Properties predicted by machine learning for possibly hypothetical materials (not first-principles results):

Calculations on P6/mmm ThNi2(0001) on R-3m Ti5Al2C3(0001) with ML-r2SCAN+rVV10 yield a ΔΦ (film relative to the substrate) of 0.15 eV. With ML-r2SCAN+rVV10, we obtain for hexagonal Ru(10-10)/cubic LaH₂(110) a ΔΦ (film relative to the substrate) of 3.03 eV. With ML-r2SCAN+rVV10, we obtain for I4/mmm WSi2(001) on P63/mmc Hf2S(0001) a ΔΦ (film relative to the substrate) of 0.15 eV. With ML-r2SCAN+rVV10, we obtain for cubic NiSi₂(110)/ZrRu₃(110) [Pm-3m] a ΔΦ (film relative to the substrate) of 0.27 eV.